A fitted model's guesses for known or invented materials (not first-principles results)

Compound & Space group & Functional & Heat of formation [eV/atom] \\
\hline
CaSc(HPO$_{4}$)$_{2}$(OH)·6H$_{2}$O & No. 2 & ML-r2SCAN+U+rVV10 & -1.77 \\